Approximate values from a learned model for known or invented materials (not simulated directly).

ML-DFT-r2SCAN predicts that the Zr₃Si₂–ZnO (101̄0) interface has an interface energy per unit area of -1.84 J/m^2.
ML-DFT-HSE06 gives the (111̄) face of Cs₂NbO₂(AsO₄) (C2/c) (from the bulk band edges) an E_vac − E_VBM of 6.40 eV.
ML-DFT-r2SCAN gives the (111) NaPa₂O₄ surface (Pnma) a work function Φ of 2.54 eV.
ML-r2SCAN+rVV10 gives bilayer Pd2SbTe2 (remark: this method failed a lab check) a separation energy per unit area of 0.591 J/m^2.